Estimates, from a fitted model

Columns: ML-estimated elastic constant C12 [GPa]; ML-estimated Young's modulus [GPa]
RbNCl6 = 7.8 12.1
SrGaCo = 22.2 52
Sc3TaCo8 = 120 180
Co3FeNb2O9 = 135 149
GaO (gallium(II) oxide) = 100 102
Nb0.765B1.94Te0.06 = 115 488
cubic ZnCu2Se (Fm-3m) = 70 67
CsRbBr2 = 7.4 18.6
HoNiZn = 67 94
V0.64Al0.36 = 110 191
P0.99Ge0.01 = 12.3 49.3
Zn3Rh = 115 141
Nb0.4Mo0.6 = 151 246
Hf2LaBCo2 = 72 142
cubic PbMg0.05Nb0.95O3 (Pm-3m) = 90 149
YNi2B2N = 150 236
ZrGd6Pb6O23 = 103 171
TbAgSe2 (R-3m) = 41.2 62
AlO (aluminium(II) oxide) = 121 171
YCu2B2N = 107 213
SrGa2Te2Se4 = 20.1 43.0
B0.92Pr0.08N = 113 215
Cu0.96Au0.04 = 123 130
Co0.4Ni0.6 = 130 224
Tb2Zn2O7 = 119 170
rhombohedral AuBrO (R-3) = 39.3 38.1
Sc0.06Y0.94N0.99 = 82 302
TlCuF3 = 37.0 57
AlFeNi2 = 148 147
(NO4)2PdCl4 = 10.1 17.2
Co2Cu3SiSn2Pd4 = 120 176